Predictions of a model fitted to DFT for known or invented materials (not calculations).

Ca3Fe2O5Te in P4/mmm by ML-DFT (r2SCAN) → electron mass (in the ab plane) 11.2 m_e
WRh$_3$TiY$_3$O$_{16}$ in I4$_1$22 by ML-r2SCAN+U → electron mass (in the ab plane) 8.2 m_e
GaNbO4 in I41md by ML-DFT (r2SCAN) → electron mass (in the ab plane) 1.71 m_e
AgLaRa$_2$F$_8$ in I4/mmm by ML-DFT (r2SCAN) → electron mass (in the ab plane) 0.59 m_e
GaMoK$_2$Br$_6$ in R$\bar{3}$ by ML-r2SCAN+rVV10 → electron mass (in the ab plane) 0.75 m_e
Sc$_3$Li$_2$BAs$_2$S$_{10}$ in P$\bar{3}$c1 by ML-DFT (r2SCAN) → electron mass (in the ab plane) 0.76 m_e
BiYSe$_3$ in R3m by ML-r2SCAN+rVV10 → electron mass (in the ab plane) 0.44 m_e
HgLi$_2$TeS in P3m1 by ML-r2SCAN+rVV10 → electron mass (in the ab plane) 0.149 m_e
SrMg3SiN4 in I41/a by ML-DFT (r2SCAN) → electron mass (in the ab plane) 0.37 m_e
VSnCsCl$_6$ in P312 by ML-r2SCAN+U+rVV10 → electron mass (in the ab plane) 7.9 m_e
AgRb$_2$HCl$_6$ in I4/mmm by ML-r2SCAN+rVV10 → electron mass (in the ab plane) 0.38 m_e
Rb3VO4 in I-42m by ML-DFT (r2SCAN) → electron mass (in the ab plane) 1.33 m_e
SrAs$_2$SnO$_6$ in R3 by ML-DFT (r2SCAN) → electron mass (in the ab plane) 1.30 m_e
WNa$_2$S$_3$O$_{15}$ in R$\bar{3}$c by ML-DFT (r2SCAN) → electron mass (in the ab plane) 13.6 m_e
Cs$_2$SiCl$_5$F in I4mm by ML-r2SCAN+rVV10 → electron mass (in the ab plane) 0.57 m_e
BiAcSr$_2$O$_6$ in R3 by ML-DFT (r2SCAN) → electron mass (in the ab plane) 0.70 m_e